Estimates, from a fitted model

Columns: ML-estimated forbidden gap [eV]; ML-estimated volume per atom [Å³]; ML-estimated thermal conductivity [W/(m K)]; ML-estimated enthalpy of formation [eV/atom]
SPdO, 1.34 16.1 12.9 -0.54
Ba5Bi4Se4O7, 1.41 23 1.15 -1.9
Na2NiGe3S8, 2.21 22 1.43 -0.69
dysprosium indium tantalum oxide Dy0.98In0.02TaO4, 5.02 12.4 2.74 -3.5
La3As5O12, 3.81 15.5 2.26 -2.4
erbium indium lithium sulfide ErIn2.91Li0.09S6, 1.47 22 1.27 -1.1
lutetium iron tantalum oxide Lu4Fe3TaO13, 2.14 11.7 3.06 -3.0
neodymium lutetium oxide NdLuO3, 5.43 14.2 2.43 -3.8
BaLa2Zn5SeS8, 2.68 22 0.87 -1.6
Ba2NCl, 2.01 27 1.29 -1.6
Ge2Se3, 1.91 26 2.05 -0.34
MnSeS2, 1.63 21 2.94 -0.53
orthorhombic Sr3Ho2(PO4)4 (space group Pbcn), 7.14 13.1 1.62 -3.3
Hg3BiSe4Cl, 1.82 27 0.295 -0.38
tin hydride Sn0.4H0.6, 2.34 17.2 5.01 0.16
cesium tantalum nitride CsTaN2, 2.53 21 4.20 -1.0
barium strontium tin oxide BaSrSnO4, 4.27 15.5 2.36 -2.8
Na4In2Si8O21, 5.44 12.7 2.33 -2.8
Ho4GaY0.8Sb0.2S9, 2.53 22 1.12 -2.0
H1.8F0.2, 12.20 11.5 3.17 -0.15
CeV2Y0.01Bi0.99O8, 1.73 14.2 1.70 -2.6
BaLa0.85Y0.15Fe2O5.91, 1.61 12.5 4.43 -2.6
Tl2Se0.06S0.94, 1.04 29 0.56 -0.32
AgAs(PSe3)2, 1.81 24 1.27 -0.18